Crystal	Symmetry	System	Theory	Remark	Result
amorphous Ge7Te62As31	-	-	ML-r²SCAN+rVV10	a learned potential made the glass	Young's modulus 19.6 GPa
ScLu3Te6	R-3m	Va_Lu defect	ML-HSE06	further charges may be stable	transition level above valence band (0/-1) 0.05 eV
GaSb0.125As0.875/AlSb0.375As0.625 heterojunction on GaAs(110)	-	-	ML-HSE06 + SOC	this method failed a lab check	electron barrier from the first layer into the second -0.11 eV
amorphous Hf53Al47 oxynitride with 7% N	-	-	ML-r²SCAN+rVV10	a learned potential made the glass	formation energy -3.35 eV/atom
C2H16N4O18P2Ta2	P-1	(01-1) face, from the bulk band edges	ML-HSE06	-	ionization energy 8.22 eV
amorphous 64SiO2-23TiO2-13SrO (mol%)	-	-	ML-r²SCAN+rVV10	a learned potential made the glass	density 2.87 g/cm³
BaMg2Bi2	P-3m1	-	ML-r²SCAN+rVV10	without LO-TO splitting	top optical phonon 226 cm-1
amorphous Fe61P30La9	-	-	ML-r2SCAN	a learned potential made the glass; the modulus is about 15% above a fully relaxed glass's	Young's modulus 117 GPa
Sr2HIO6	P1	-	ML-HSE06	-	electronic permittivity 3.02
BaPt4P6	Pmmn	(101) face	ML-r2SCAN	-	work function 4.16 eV
PtGa24B7N32	P1	-	ML-r2SCAN	-	estimated band gap 0.72 eV
CaMg2F12	P-1	-	ML-r²SCAN+rVV10 and HSE06	-	electronic permittivity 2.27
TiTa2O7	P-1	-	ML-r²SCANh	without LO-TO splitting	top optical phonon 960 cm-1
amorphous Sb23S52Te25	-	-	ML-r²SCAN with HSE06's shift	a learned potential made the glass; this method failed a lab check	estimated Tauc gap 1.00 eV
ScSiSe3	R-3	-	ML-HSE06	-	electronic permittivity 6.79
Sr2GaGeN	P21/m	Li on Sr's site	ML-r²SCAN with HSE06 band edges	further charges may be stable	transition level above valence band (0/-1) 0.00 eV
silver selenogallate	P-4m2	-	ML-r²SCAN+rVV10	-	shear modulus 16.5 GPa
MgGaNOF6	Ima2	-	ML-DD-RSH-CAM with spin-orbit coupling	-	estimated band gap 8.66 eV
ML ZrS2/TiSe2	-	-	ML-r²SCAN+rVV10	-	unrelaxed work of separation 0.26 J/m²
Ra2SiS4	Pnma	Rb on Ra's site	an ML model of the study of a defect (r²SCAN, against HSE06's band edges, with one trapped carrier's self-interaction removed)	further charges may be stable	defect's formation energy in mid-gap, under the growth that favours it -0.70 eV
Al3Fe3Mo4W2	P1	-	ML-r2SCAN	-	phonon-limited resistivity at 300 K 66 μΩ cm
Ca2IrH4	I4/mmm	Va_Ca^0 defect, Ca-rich growth conditions	ML-r²SCAN+rVV10	-	defect formation energy 2.88 eV
YNi2Au3	P6/mmm	(0001) face	ML-r2SCAN	-	surface energy 1.38 J/m2
CaGeSe2	I4/m	-	ML-HSEsol	-	electronic permittivity 8.7
Cs3RuS2O	Cmce	-	ML-r2SCAN	-	estimated band gap 0.54 eV
TaAl3/H-terminated diamond(100) Schottky contact	-	-	ML-r2SCAN	-	interface energy 1.99 J/m²
Ba6Te8Br7O27	P1	(-121) surface	ML-BEEF-vdW, on RPBE's structures	-	adsorption energy of CO by BEEF-vdW -0.38 eV
AlSnTaO6	P42nm	Va_O^0 defect, O-rich growth conditions	ML-r2SCAN	-	defect formation energy 4.73 eV
In0.6875Al0.3125As0.375Sb0.625/Ga0.25In0.75Sb heterojunction on InAs(001)	-	-	ML-HSE06 + SOC	this method failed a lab check	electron barrier from the first layer into the second 0.00 eV
Al	Fm-3m	dilute Sr solute	ML-r2SCAN	-	heat of solution from its element 1.71 eV
C10H4Cl2N4S4	P21/c	-	ML-HSE06	-	estimated band gap 1.74 eV
barium monoselenide	P63mc	(21-30) face, from the bulk band edges	ML-r²SCAN+rVV10	-	ionization energy 4.49 eV